Estimates, from a fitted model

Columns: ML-estimated Youngs modulus [GPa]; ML-estimated Debye temperature [K]; ML-estimated thermal expansion coefficient [10⁻⁶/K]; ML-estimated indentation hardness [GPa]
ScCo₃N is 227 450 11 9.0
CrF₆Pd is 53 300 21 3.92
Ti6V4B7N3 is 459 860 7.2 18.9
MnNbO10Sr4Y is 181 470 11 7.7
Ta₀.₇Mn₂.₃ is 237 380 13 8.6
Fm3̄m Pd₀.₉Cu₀.₁ is 145 290 12 1.17
Sm2BaAl2O7 is 239 530 9 11.4
Hf₂Nd₂S₇ is 102 290 11 3.91
Ti₀.₄₆V₀.₅₄C is 485 910 8 33.6
ZnGa₄Se₇ is 64 250 10 3.21
Cr₂H₃ is 197 660 17 6.3
thulium hafnate is 243 460 8 12.9
Mn2TaN4 is 209 450 9 10.8
Ta₂AlP is 258 370 7.8 7.7
R32 GeRh₅ is 248 360 10 4.11